ML estimates for real and hypothetical materials (not calculations):

Calculations on PaFrP2(10-17) [R-3m] with ML-r2SCAN+rVV10 yield a surface energy of 0.60 J/m².
Calculations on Al2Ir(1 1 0) [Fm-3m] with ML-DFT-r2SCAN yield a surface energy of 1.59 J/m².
With ML-DFT-r2SCAN, we obtain for BeTc4NbSi2(1 0 1) [I4/mcm] a surface energy of 2.47 J/m².
Calculations on La2K3O4(10-13) [P-3m1] with ML-DFT-r2SCAN yield a surface energy of 0.31 J/m².
Calculations on BeNaB3O6(1 0 0) [C2/m] with ML-DFT-r2SCAN yield a surface energy of 0.45 J/m².
With ML-DFT-r2SCAN, we obtain for GaZnAgO3(0 1 0) [Cc] a surface energy of 1.00 J/m².
Calculations on YNaO2(01-12) [R-3m] with ML-DFT-r2SCAN yield a surface energy of 0.95 J/m².
Calculations on ZrY2GeSe6(0 0 1) [P2/c] with ML-r2SCAN+rVV10 yield a surface energy of 0.35 J/m².